Q: What does ML-HSE give for MnCr3GeBa8 in R3m?
A: The predicted band gap is 0.00 eV.

Task: estimate the ML-r²SCAN result for Al6O12Te(001) surface in P-1, No. 2.
Answer: ionization energy 7.01 eV

Task: estimate the ML-r²SCAN result for PtSiSr in P213, No. 198.
Answer: phonon-limited resistivity at 300 K 24.6 μΩ cm

Q: What does ML-r2SCAN with HSE06's shift give for amorphous Al53Ca28Si19 oxynitride with 50% N (remark: a learned potential made the glass; this method failed a lab check)?
A: The predicted Tauc gap is 4.38 eV.

Q: What does ML-r2SCAN+rVV10 give for a dilute Nb solute in Ru in R-3m?
A: The heat of solution from its element is -0.52 eV.

Task: estimate the ML-HSE06 + SOC result for the junction between In0.25Ga0.75As0.5625P0.4375 and GaAsP (18.75% P), strained to GaAs (001) (remark: this method failed a lab check).
Answer: hole barrier from the first layer into the second -0.10 eV

Q: What does ML-r2SCAN+rVV10 give for AsK2Mg2P(110) surface in P4mm, No. 99?
A: The surface energy is 0.61 J/m².

Q: What does ML-RPBE give for Pd5Pt(10-2) surface in P21/c, No. 14?
A: The surface energy is 1.24 J/m².

Task: estimate the ML-r²SCAN result for CaY2Zn9 in P63/mmc, No. 194.
Answer: predicted band gap 0.00 eV

Task: estimate the ML-HSE result for Ca2N9NbSr4Ta2 in P21212, No. 18.
Answer: predicted band gap 3.22 eV

Task: estimate the ML-r²SCAN result for the a-Al2O3–AlW interface (remark: a learned potential made the glass; this method failed a lab check).
Answer: effective work function 3.74 eV

Task: estimate the ML-r2SCAN with HSE06's shift result for amorphous Al37La37Si26 oxide (remark: a learned potential made the glass; this method failed a lab check).
Answer: predicted Tauc gap 6.20 eV

Task: estimate the ML-HSE06 + SOC result for the junction between InGaAs (68.75% In) and AlSb, strained to In0.8125Ga0.1875P (001) (remark: this method failed a lab check).
Answer: hole barrier from the first layer into the second -0.44 eV

Q: What does ML-r²SCAN give for Cu5Mg4O18Te3(100) surface in C2/c, No. 15?
A: The ionization energy is 6.00 eV.

Task: estimate the ML-r2SCAN on a learned potential's paths result for zirconium vacancy migration in AlGe2Zr2 in P4/mbm, No. 127 (path: the easiest).
Answer: migration barrier 2.38 eV

Q: What does ML-r2SCAN+D3 give for a-Ga–Sb–Se (8 at.% Ga, 8 at.% Sb and 84 at.% Se) (remark: a learned potential made the glass)?
A: The formation energy is -0.07 eV/atom.

Q: What does ML-HSE06 + SOC give for the junction between GaP and In0.1875Al0.5625Ga0.25As, strained to GaAs (001) (remark: this method failed a lab check)?
A: The electron barrier from the first layer into the second is 0.27 eV.

Task: estimate the ML-r2SCAN+rVV10 result for Sc5Tl3Ag2Hg5Se15 in Cmcm.
Answer: predicted band gap 1.06 eV

Q: What does ML-r2SCAN+rVV10 with HSE06 band edges give for C2/m TiO(20-1) on P43212 Y2Ge2O7(001) (remark: this method failed a lab check)?
A: The electron barrier is 0.81 eV.

Task: estimate the ML-r2SCAN+rVV10 result for amorphous Zn67Sn25W8 oxide (remark: a learned potential made the glass).
Answer: density 6.19 g/cm³

Q: What does ML-r²SCAN give for the (10-1) surface of Mg6Si7GeSb5As11 in C2?
A: The surface energy is 0.68 J/m².

Q: What does ML-r2SCAN+rVV10 give for Ba3Ca9Te8S4 in P21/c?
A: The mean lattice thermal conductivity with one isotope of each element at 300 K by the Boltzmann equation in r2SCAN is 1.96 W/(m K).

Task: estimate the ML-HSE result for the (100) surface of Ca2Mg6Ti2Cd3W3O24 in P-1 (from the bulk band edges).
Answer: ionization energy 7.67 eV

Task: estimate the ML-r2SCAN+rVV10 result for a NbC(100) contact to 1L-TiS3.
Answer: unrelaxed work of separation 0.84 J/m²